A fitted model's guesses for possibly hypothetical materials (not first-principles results)

- RbLa₂AsO₆ (P2₁/c, no. 14): ML-r2SCAN predicted VBM–CBM gap 4.10 eV
- sodium fluoride (100) on Ag₂BaGeS₄(110): ML-r2SCAN+rVV10 (remark: this method failed a lab check) work of separation (WoS) 0.33 J/m²
- K₂LiSb (Cmcm, no. 63): ML-r2SCAN+rVV10 E_f -0.60 eV/atom
- IrPt₂Bi (P6̄m2, no. 187): ML-r2SCAN E_f 0.08 eV/atom